Surrogate-model predictions for materials that may not exist:

[ML-r2SCAN+rVV10] K2Li2Se3N8O3 [P-1]: transverse acoustic velocity = 2.00 km/s
[ML-r2SCAN shifted to the HSE06 gap] ZrSb8O18 [C2/c]: index of refraction n for 589 nm light = 2.14
[ML-r2SCAN meta-GGA] YFe2CuAl [I-4m2]: imaginary part of the interband dielectric function at 5 eV = 6.26
[ML-r2SCAN+U] CaSnF6 [R-3]: isochoric specific heat capacity (298 K) = 0.610 J g⁻¹ K⁻¹
[ML-r2SCAN meta-GGA] Ag5Bi2Au3S5 [P3c1], (11-20) surface, from the bulk band edges: electron affinity (EA) = 4.33 eV
[ML-r2SCAN+rVV10] P212121 BaSiO3(001) on F-43m ZnSe(111)B, fit 2: minimum atom–atom distance between film and substrate = 1.89 Å
[ML-r2SCAN and r2SCAN+rVV10] ordered LiScSi0.5Ge0.5Se4 [P4mm]: ionic part of the relative permittivity = 5.4
[ML-r2SCAN meta-GGA] BaZnAl3 [I4mm]: imaginary part of the interband dielectric function at 3 eV = 17.9
[ML-r2SCAN+rVV10] Ba2IrZn [R3m]: estimated band gap including spin-orbit coupling = 0.00 eV
[ML-r2SCAN+U] AgTiO2 [R-3m]: ρ_calc = 6.15 g cm⁻³
[ML-r2SCAN meta-GGA] Sc3GaO6 [Cmc21]: α_e = 13.6 Å³ per formula unit
[ML-r2SCAN+rVV10] NaGaSe2 [P-4m2]: mean phonon frequency = 149 cm-1
[ML-r2SCAN meta-GGA] Mg12Ni3Ag16Pt [C2/m]: LSPR quality factor −ε′/ε″ (λ = 633 nm) = 1.10
[ML-r2SCAN meta-GGA] Lu6Mo2Ir9Al [P-3m1]: lowest energy among non-FM spin configurations, referenced to FM = -1 meV per magnetic atom
[ML-r2SCAN meta-GGA] AlIrRuS2 [R3m]: reflectance trough wavelength = 512 nm
[ML-r2SCAN+U] Ra2CoGa6O12 [R-3]: vibrational Helmholtz free energy at 1000 K = -241 meV/atom